Surrogate-model predictions

| crystal | space group | case | functional | remark | result |
|---|---|---|---|---|---|
| ZrO2 | P21/c | Ni migration by the interstitial mechanism, monoclinic, charge +3 | estimated r²SCAN | - | migration barrier 3.34 eV |
| TiO2 | I41/amd | Fe migration by the interstitial mechanism, anatase, charge +4 | ML-estimated r²SCAN | - | migration barrier 1 eV |
| 3C-gallium phosphide | - | substitutional zirconium impurity at the gallium site complexed with a substitutional oxygen impurity at the phosphorus site | estimated HSE | - | binding energy for O_P (q = -1) + Zr_Ga (q = +1) -> (O_P–Zr_Ga) (q = 0) (energy released on pairing) 1.43 eV |
| ZrSiO4 | I41/amd | Ca on Si's site next to N on O's site | surrogate HSE | shallow levels aren't counted | (3-/2-) charge transition level above the VBM 4.13 eV |